Output of a DFT surrogate for materials that may not exist.

Q: What does ML-DFT (r2SCAN) give for NiIr2InB in P4/mmm?
A: The states at Fermi level with spin-orbit coupling is 0.21 per eV per atom.